crystal & functional & grain-boundary segregation free energy ΔG_seg [eV] \\
\hline
hydrogen in iridium at 400 K & ML-r2SCAN & -0.62 \\
arsenic in nickel at 550 K & ML-r2SCAN & -0.64 \\